Crystal, Space group, Case, Functional, Remark, Result
CsTlO, No. 12, -, ML-r2SCAN+rVV10, -, effective mass of a hole (m*_h) 1.66 m_0
ZrPt3, R-3m, -, ML-r2SCAN meta-GGA, without LO-TO splitting, top zone-centre optical mode 201 cm-1
FeGe on Si(111), -, -, ML-r2SCAN with HSE06 band edges, this method failed a lab check, Φ_Bn 0.44 eV
Zn2BaO3, No. 9, -, ML-HSE06 hybrid DFT, -, predicted energy gap 3.34 eV
Zr2MoRe2Au, No. 63, -, ML-r2SCAN meta-GGA, -, G-modulus 77 GPa
SrLa2ZnO5, I4/mcm, "(112) surface, from the bulk band edges", ML-HSE06 hybrid DFT, -, ionisation energy 5.52 eV
In0.1875Al0.0625Ga0.75Sb/In0.625Al0.1875Ga0.1875As on InP(001), -, -, ML-HSE06 + SOC, this method failed a lab check, valence-band edge of In0.1875Al0.0625Ga0.75Sb above that of In0.625Al0.1875Ga0.1875As 1.00 eV
amorphous Al34La33Si33 oxide, -, -, ML-r2SCAN meta-GGA, a learned potential made the glass, formation energy per atom (ΔE_f) -3.30 eV/atom
amorphous FeCoB (atomic ratio Fe:Co:B = 77:3:20), -, -, ML-r2SCAN meta-GGA, a learned potential made the glass, formation energy per atom (E_form) 0.03 eV/atom
Rb2TiO3, No. 15, rubidium monovacancy (V_Rb), ML-HSE06 hybrid DFT, further charges may be stable, ε(0/-) − E_v 0.71 eV
amorphous Nb47La35Hf18 oxide, -, -, ML-r2SCAN meta-GGA, a learned potential made the glass, dielectric constant κ (static) 22.3
Zn3Fe6Ni4Pt3, No. 164, -, ML-r2SCAN meta-GGA, -, bulk modulus B_0 184 GPa
melt-quenched amorphous (Hf0.81Ti0.19)O2, -, -, ML-r2SCAN with HSE06's shift, a learned potential made the glass; this method failed a lab check, predicted Tauc bandgap E_g 4.32 eV
amorphous Si20Zr14.5Ca1.8O49.7N14, -, -, ML-r2SCAN with HSE06's shift, a learned potential made the glass; this method failed a lab check, predicted Tauc bandgap E_g 4.18 eV
hafnium oxide/Zr3N interface, -, -, ML-r2SCAN meta-GGA, a learned potential made the glass, unrelaxed W_ad 3.45 J m⁻²
HfZrZn2O6, No. 160, -, ML-GW (G0W0@r2SCAN), -, predicted energy gap 5.26 eV
ZnSi2, No. 187, "neutral silicon monovacancy (V_Si), Si-rich", ML-r2SCAN meta-GGA, -, formation energy E_f 0.34 eV
C10H12Cl2CuAs4O2, No. 2, -, ML-r2SCAN+rVV10, -, electron effective mass m* 16.4 m_0
CaNb6Ga, P4/nmm, -, ML-r2SCAN meta-GGA, -, predicted energy gap 0.00 eV
"gallium arsenide/gallium phosphide interface, (110) orientation, at the in-plane lattice constant of InP", -, -, ML-HSE06 + SOC, this method failed a lab check, conduction-band edge of GaP above that of GaAs 0.21 eV
LaIrGa, No. 44, -, ML-r2SCAN meta-GGA, -, formation enthalpy -0.84 eV/atom
ZnPdF6, No. 147, "fluorine vacancy diffusion, ion charge: -1, path: the easiest", ML-HSE06 on a learned potential's paths, -, diffusion energy barrier 0.94 eV
amorphous PTeSe (atomic ratio P:Te:Se = 24:40:36), -, -, ML-r2SCAN+rVV10, a learned potential made the glass, modulus of elasticity in tension 16.7 GPa
Fm-3m HoS(100) on I41/amd Mo2N(001), -, -, ML-r2SCAN+rVV10, this method failed a lab check, work of separation (WoS) 1.93 J m⁻²
chromium(110)–monolayer antimonene interface, -, -, ML-r2SCAN+rVV10 with HSE06 band edges, this method failed a lab check, Φ_Bn 0.82 eV
YRh6C4, No. 189, -, "ML-r2SCAN, quasi-harmonic to first order", -, average linear CTE at room temperature (r2SCAN) 7.8 ppm/°C
amorphous Ta57Si28Ga15 oxide, -, -, ML-r2SCAN+rVV10, a learned potential made the glass, ρ 5.68 g cm⁻³
a-SiO2/a-HfO2 (oxide layer: 50% Gd + 50% In), -, -, ML-r2SCAN meta-GGA, a learned potential made the glass; this method failed a lab check; the HfO2 is largely crystalline, threshold-voltage change (ΔV_TH) -0.289 V
Pr6Y4Mn15Cu5Ge20, No. 115, -, ML-r2SCAN meta-GGA, -, bulk modulus B_0 86 GPa
amorphous GeAsS (atomic ratio Ge:As:S = 22:23:55), -, -, ML-r2SCAN+rVV10, a learned potential made the glass, formation energy per atom (E_form) -0.17 eV/atom
ZrNbWN5, No. 61, -, "ML-r2SCAN, quasi-harmonic to first order", -, average linear CTE at room temperature (r2SCAN) 4.5 ppm/°C
C7H4AgNCl2Al2, No. 1, -, ML-r2SCAN+rVV10, -, predicted energy gap 2.37 eV